These calculated values have been blurred a little, so none is exact

α-Al2O3, C on Al's site next to Y on Al's site by approximate HSE06 => depth of the +2/+1 level below the CBM 7.23 eV